Values estimated by a neural network for real and hypothetical materials (not calculations):

ML-r2SCAN+U, with HSE06's ε∞ run on PaV₂O₆ (space group Cm) finished: static dielectric constant ε0 = 26.1
ML-DFT (r2SCAN) run on Zr₂TiIn (space group P4/mmm) finished: plasma frequency = 2.56 eV
ML-r2SCAN+rVV10 run on P2₁/m Nb₂Se₃(101̄)/Im3̄m W(110) interface (remark: this method failed a lab check) finished: ideal work of separation (W_sep) = 1.96 J/m^2
ML-DFT (r2SCAN) run on ZrSe (space group P4/nmm), neutral Se vacancy, μ_Se at the Se-rich limit finished: defect formation enthalpy ΔHf = 3.46 eV
ML-DD-RSH-CAM run on MgIn₄S₇ (space group P3) finished: estimated band-gap energy = 3.01 eV
ML-DFT (PBEsol) run on Ca₅IrAu₂ (space group Pbam) finished: estimated band-gap energy = 0.00 eV
ML-DFT (r2SCAN) run on Zr₂Ni/GaSb(110) contact finished: interfacial energy per unit area (γ_int) = -0.11 J/m^2
ML-r2SCAN+rVV10 run on Rb₂CuBr₃ (space group Pnma) finished: effective mass of a hole (m*h) = 8.7 mₑ